Machine-learning estimates, not calculations

Crystal	Symmetry	Case	Theory	Result
4H-SiC	-	Ta-on-Si substitution adjacent to B substituting for C	ML-HSE06	binding energy for E_F pinned at the valence band's top 0.43 eV
monoclinic HfO2	P21/c	first-neighbour pair formed by substitutional Re on the Hf site and a vacancy on the O sublattice	ML-HSE06	binding energy (positive if they attract) (Re_Hf(0) + v_O(0) → Re_Hf–v_O(0)) 0.93 eV